Machine-learning estimates, not calculations

According to ML-r2SCAN+rVV10, YP (100) deposited on ZnSnAs2 (100) (remark: this method failed a lab check: work of separation) has a W_sep of 1.14 J/m2. At the ML-r2SCAN+rVV10 level, Pt2Si (100) deposited on Pt2Si3 (10-10) shows a W_sep of 2.55 J/m2. According to ML-r2SCAN+rVV10, P63/mmc Mo2GaC(0001) on P63/mcm Zr5Al3C(0001) has a W_sep of 4.58 J/m2. According to ML-r2SCAN+rVV10, Ba2Nb5O9 (001) deposited on ZrTe3 (001) has a W_sep of 1.19 J/m2. At the ML-r2SCAN+rVV10 level, Sn(100) on GaN(11−20) (wurtzite structure) (remark: this method failed its lab check) shows a W_sep of 1.08 J/m2. According to ML-r2SCAN+rVV10, MnO2 (110) deposited on RbH (100) has a W_sep of 1.05 J/m2. At the ML-r2SCAN+rVV10 level, V3Si (110) deposited on TlCl (110) (remark: this method failed a lab check: work of separation) shows a W_sep of 1.55 J/m2. According to ML-r2SCAN+rVV10, Fm-3m Pb(100) on Fm-3m HfO2(110) (remark: this method failed a lab check: work of separation) has a W_sep of 0.64 J/m2. According to ML-r2SCAN+rVV10, LaSn3 (100) deposited on BeS (100) (remark: this method failed a lab check: work of separation) has a W_sep of 1.5 J/m2. According to ML-r2SCAN+rVV10, GaF3 (01-12) deposited on ScN (100) has a W_sep of 0.9 J/m2. At the ML-r2SCAN+rVV10 level, A15 W (111) deposited on MgI2 (0001) (remark: this method failed a lab check: work of separation) shows a W_sep of 0.84 J/m2. According to ML-r2SCAN+rVV10, NbAs2 (20-1) deposited on rock-salt NbN (100) has a W_sep of 1.7 J/m2. According to ML-r2SCAN+rVV10, Cu3Au (110) deposited on MoP (10-11) has a W_sep of 3.05 J/m2. At the ML-r2SCAN+rVV10 level, P6/mmm BaAg5(0001) on Im-3m V(100) shows a W_sep of 2.78 J/m2. At the ML-r2SCAN+rVV10 level, Sb2TeSe2 (0001) deposited on Ba2BiSbO6 (0001) shows a W_sep of 0.27 J/m2. At the ML-r2SCAN+rVV10 level, PdGa (110) deposited on AlInAs2 (100) [zincblende (110)] (remark: this method failed a lab check: work of separation) shows a W_sep of 1.63 J/m2. According to ML-r2SCAN+rVV10, I41/amd YSi2(101) on P63/mmc Li3As(0001) (remark: this method failed a lab check: work of separation) has a W_sep of 1.08 J/m2. According to ML-r2SCAN+rVV10, Nd (0001) deposited on HoTe (100) has a W_sep of 1.44 J/m2. At the ML-r2SCAN+rVV10 level, Ru(0001) on Ca-ended CaZrO3(010) (orthorhombic perovskite structure) (remark: this method failed a lab check: a work of adhesion's change between two substrates) shows a W_sep of 1.23 J/m2. At the ML-r2SCAN+rVV10 level, Ti(0001) on IrSi(011) (MnP structure) (remark: this method has passed no lab check, and failed one on pairs that react) shows a W_sep of 4.7 J/m2. According to ML-r2SCAN+rVV10, MoSi2 (001) deposited on Ca2SnO4 (101) (remark: this method failed a lab check: work of separation) has a W_sep of 1.67 J/m2. At the ML-r2SCAN+rVV10 level, LaPb3 (110) deposited on rhombohedral GeTe (11-20) (remark: this method failed a lab check: work of separation) shows a W_sep of 0.93 J/m2. According to ML-r2SCAN+rVV10, Fddd TiSi2(010) on P63/mmc GaS(0001) (remark: this method failed a lab check: work of separation) has a W_sep of 0.34 J/m2. At the ML-r2SCAN+rVV10 level, W2C (010) deposited on Y2C (0001) shows a W_sep of 3.36 J/m2.